The numbers that follow are not calculations or measurements: all are machine-learned estimates of what the specified method would give. Some random noise has been added.

The entry for one Cr atom in an interstitial position trapped by the dopant-decorated vacancy Ga2V in germanium records the estimated HSE06 neutral-interstitial binding energy as about 2.5 eV.
Evaluating the pair binding strength (energy by which the neutral pair lies below its separate neutral constituents) for Nb at a site normally held by Ge directly beside an extra C atom between lattice sites in germanium with estimated HSE06 gives 2.8 eV.
The estimated HSE06 data give the trap binding energy (last interstitial only, all species neutral, positive if trapped) for the complex formed when an extra Al atom between lattice sites joins the Zn4V cluster in Si as 3.3 eV.
System: the first-neighbour pair formed by the Be-on-Ge substitution and substitutional P on the Ge site in SiGe (F-43m); functional: estimated HSE06; pair dissociation energy (energy needed to split the neutral pair into isolated neutral defects): 1.3 eV.
Modelling a dopant-vacancy complex of composition In4V in Si (Fd-3m) after capturing the Ta interstitial with estimated HSE06, one finds that the incremental binding energy (separate cluster and interstitial minus the combined complex, all neutral) is 0.7 eV.
[estimated HSE06] The neutral complex binding energy for one Se atom in place of a host Ge atom and a single Cr atom replacing Ge side by side in SiGe, ordered as zinc blende (the real alloy is random) is 1.7 eV.
Within estimated HSE06, the association energy (energy released on pairing, with all species neutral) for the first-neighbour pair formed by C at a site normally held by Ge and one W atom in place of a host Ge atom in germanium comes to 1.4 eV.
For the defect-pair binding energy (all species neutral, positive for attraction) for Y substituting for Si as a nearest neighbour of a single N interstitial in SiGe, ordered as zinc blende (the real alloy is random), the estimated HSE06 value is 2.0 eV.
Result for the nearest-neighbour pair of Mn at an interstitial site and substitutional Be in Ge (Fd-3m), estimated HSE06 level, pair binding energy (neutral charge states, negative if unbound): 2.0 eV.
Estimated HSE06 predicts the defect-defect binding energy for substitutional vanadium on the Ge site immediately neighbouring Be substituting for Ge in SiGe (F-43m) (remark: all defects neutral) to be about 0.7 eV.
We report the estimated HSE06 neutral complex binding energy for Zr at a site normally held by Si and interstitial Cr side by side in Si (Fd-3m) as 1.1 eV.
In the estimated HSE06 description of Li on a host lattice site paired with the Cl-on-Si substitution at nearest-neighbour distance in silicon (remark: all defects neutral), the pairwise binding energy is 3.5 eV.
Evaluating the interstitial trapping energy (energy before capture minus energy after, neutral charge states throughout) for Ge (Fd-3m) containing an extra S atom between lattice sites attached to the Sn4V complex with estimated HSE06 gives 2.45 eV.
